Machine-learning estimates, not calculations

According to surrogate r2SCAN, Co_Si–V_Si pair in TiSi2 [Fddd] (C54) has a migration enthalpy of 1.13 eV.
According to estimated HSE06, an extra, interstitial Si atom beside a Li interstitial in silicon has a binding energy for all-neutral constituents of 1.2 eV.
According to surrogate HSE06, Sn on Ga's site next to interstitial O in CuAu-I ordered InGaAs2 (an ordered alloy) has a binding energy when E_F lies at mid-gap of -0.01 eV.
At the ML-HSE06 level, a nearest-neighbor pair of zinc in place of one indium atom and boron at an indium site in zinc-blende InP [F-43m] shows a binding energy (positive if they attract) (B_In(0) + Zn_In(-1) → B_In–Zn_In(-1)) of -0.05 eV.
According to ML-estimated HSE06, the Be_Ti-Be_i complex in rutile TiO2 (remark: shallow levels aren't counted) has a E(+2/0) − E_VBM of 0.59 eV.
At the surrogate HSE06 level, interstitial Nb atoms in charge state +4 in rutile GeO2 shows a migration barrier of 1.61 eV.
At the ML-estimated HSE06 level, the Li_In-P_In complex in crystalline InGaZnO4, with Ga and Zn ordered in rows shows a binding energy (positive if they attract) (Li_In(-2) + P_In(+2) → Li_In–P_In(0)) of 1.65 eV.
According to surrogate HSE06, W at a site normally held by Hf as a nearest neighbour of Al occupying one Zr site in HfZrO4 [Pc] (an ordered alloy) has a pair binding energy at total charge -2 of -0.05 eV.
At the ML-predicted HSE06 level, the O vacancy immediately neighbouring one Ni atom in an interstitial position in hafnon, HfSiO4 shows a binding energy (positive if they attract) (Fermi level at the valence band's top) of -1.68 eV.
According to ML-predicted HSE06, one Cl atom in an interstitial position immediately neighbouring the Li interstitial in B4 ZnO has a binding energy with the Fermi level at the conduction band's bottom of -0.23 eV.
According to ML-predicted HSE06, the first-neighbour pair formed by As at a site normally held by C and an extra Li atom between lattice sites in diamond (C) (remark: shallow levels aren't counted) has a transition level above valence band (+1/0) of 2.81 eV.
At the estimated r2SCAN level, Mo(i) in the +3 charge state in SiC (3C) shows a migration enthalpy of 2.56 eV.
According to estimated r2SCAN, P in interstitial configuration with charge 0 in WSe2 (bulk 2H) has a migration energy of 1.02 eV.
According to estimated HSE06, selenium in place of one nitrogen atom paired with a nitrogen atom at an interstitial site in wurtzite GaN [P63mc] (remark: shallow levels aren't counted) has a transition level above valence band (+4/+2) of 0.06 eV.
According to surrogate HSE06, the H_i defect paired with an interstitial Be atom at nearest-neighbour distance in 2H-MoS2 [P63/mmc] (remark: shallow levels aren't counted) has a thermodynamic +1/0 level above the valence band of 1.34 eV.
According to ML-predicted r2SCAN, interstitially diffusing Cr with charge +3 in LaAlO3 [R-3c] (rhombohedral) has an energy barrier for diffusion (excluding formation) of 2.29 eV.